Surrogate-model predictions

ML-r2SCAN predicts that diffusion of interstitial Be in zinc-blende AlAs (F-43m, cubic) (q=0) has a migration barrier of 0.66 eV.

estimated HSE06 predicts that B migration by the interstitial mechanism in GaP (F-43m) (zinc-blende, charge +3) has a migration barrier of 1.37 eV.

surrogate r2SCAN predicts that diffusion of interstitial Ge in fluorite-type CaF2 (Fm-3m, cubic) (q=+4) has a migration barrier of 2.42 eV.

estimated HSE06 gives diffusion of interstitial Mo in zinc-blende InP (F-43m, cubic) (q=+4) a migration barrier of 1.93 eV.

estimated r2SCAN gives diffusion of interstitial P in tetragonal SrTiO3 (I4/mcm, tetragonal) (q=+3) a migration barrier of 1.21 eV.

ML-predicted HSE06 gives diffusion of interstitial Bi in bixbyite Y2O3 (Ia-3, cubic) (q=+5) a migration barrier of 2.26 eV.

ML-r2SCAN predicts that diffusion of interstitial Al in bixbyite In2O3 (Ia-3, cubic) (q=+1) has a migration barrier of 1.48 eV.

estimated HSE06 gives vacancy-assisted diffusion of substitutional C on O sites in tetragonal ZrO2 (P42/nmc, tetragonal) (q=0) a migration barrier of 2.24 eV.